Surrogate-model predictions

monoclinic HfO2, Na_i–Ta_Hf pair
functional: ML-estimated HSE
remark: shallow levels aren't counted
trap level E_t − E_v (2+/1+): 4.25 eV

4H-SiC, Ge_C–Ga_Si pair
functional: ML-estimated HSE
remark: shallow levels aren't counted
trap depth E_c − E_t (0/1−): 1.86 eV

quartz (SiO2) (P3221, No. 154), Zn_Si–C_Si pair
functional: estimated HSE
E_bind (positive if bound) for neutral defects: 1.32 eV

wurtzite ZnO (P63mc, No. 186), Li_i–Sn_Zn pair
functional: surrogate HSE
remark: shallow levels aren't counted
trap depth E_c − E_t (3+/1+): 0.61 eV

diamond-cubic C, Ag interstitial migration, neutral charge state
functional: ML-r²SCAN
migration barrier: 2.05 eV

ZrHfO4 (Pc, No. 7), W_Hf–Te_O pair, alloy with ordered site occupancy
functional: ML-HSE
E_bind (positive if bound) for (Te_O-W_Hf)^{••} from Te_O^{×} + W_Hf^{••}: 0.99 eV

diamond-cubic Ge, Fe_i–C_i pair
functional: surrogate HSE
E_bind (positive if bound) for (C_i-Fe_i)′ from C_i′ + Fe_i^{×}: 1.19 eV

zinc blende GaSb (F-43m, No. 216), O_Sb–Cl_Sb pair
functional: surrogate HSE
remark: shallow levels aren't counted
trap depth E_c − E_t (1+/0): 0.17 eV